Estimates, from a fitted model

Table. ML-estimated band gap E_g [eV].
Eu2MnSbS7 is 1.2
Sr0.2Eu0.8ScCuS3 is 1.7
Mg2Y3Nb3O14 is 4.0
ErCdS3 is 2.5
Na4ZnP2 is 1.7
Cs3Nb5O14 (space group Pbam) is 3.5
GaCo3GeSe2 is 0.52
Sr2NbBiO6 is 2.9
SrSc2O4 is 5.5
Zn3GaAgSe5 is 2.0
Cd0.3Ga0.8Sb0.7Se0.2 is 0.72
Ba0.84La0.16SnO3 is 3.8
Rb2PdSe10 is 1.5
EuGdAgS3 is 2.0
Dy3CoAlS7 (space group P63) is 1.5
TlHgAsSe3 (space group Cc) is 1.6